Machine-learning estimates for materials that may not exist (not simulated directly)

[ML-r2SCAN meta-GGA] Pt host with As solute at T = 800 K: free energy of segregation to grain boundaries = -0.67 eV
[ML-r²SCAN+U] Na₃CaFe₂P₃O₁₂ in P1̄, No. 2: electron effective mass = 13.9 electron masses
[ML-r²SCAN+rVV10] PdBi₂–1L Sb₂Te₃ interface: unrelaxed work of separation = 0.37 J/m²
[ML-r2SCAN meta-GGA] Rh₃Ni₃Sn₂ in Pmmm, No. 47: shear modulus = 89 GPa
[ML-HSE06 hybrid DFT] TbLa₇Sb₇AtO₃₂ in P1, No. 1 (remark: 4f levels left out): predicted band gap = 2.67 eV
[ML-r2SCAN meta-GGA] Al₂FeLiO₅ in Ima2, No. 46: formation energy = -2.67 eV per atom
[ML-HSE06 hybrid DFT] ordered MgTe₀.₅Se₀.₅ in Cm, No. 8, tellurium-site fluorine (remark: further charges may be stable): transition level above valence band (0/-1) = 2.51 eV
[ML-r2SCAN meta-GGA] amorphous Al44Y42Sc9Ge5 oxide (remark: a learned potential made the glass): formation energy = -3.39 eV/atom
[ML-r2SCAN meta-GGA] CaNb3Se6 in P63/mcm, (0001) surface: surface energy = 0.54 J/m²
[ML-r²SCAN+rVV10] NiSi₂ (111)–1L InSe interface: unrelaxed work of separation = 0.30 J/m²
[ML-HSE06 hybrid DFT] BeMgSiB₅ in P2₁/c, No. 14, boron-site aluminum (remark: further charges may be stable): transition level above valence band (+1/0) = 0.52 eV
[ML-r2SCAN meta-GGA] Au4ZnIn in Imma: plasma frequency = 7.20 eV
[ML-r²SCAN+rVV10] ThP (100) [Fm3̄m] grown on NaHF₂ (011̄2) [R3̄m] (remark: this method failed a lab check): work of separation = 0.52 J/m²
[ML-HSE06 hybrid DFT] CdGa2Se2O2 in R-3m, Cd on Ga's site (remark: further charges may be stable): transition level above valence band (0/-1) = 0.48 eV
[ML-r2SCAN meta-GGA] Nb₄CoTi in C2/m, No. 12: plasma frequency = 4.04 eV
[ML-r2SCAN meta-GGA] BaSiO3 in C2/c, (20-1) surface: surface energy = 0.69 J/m²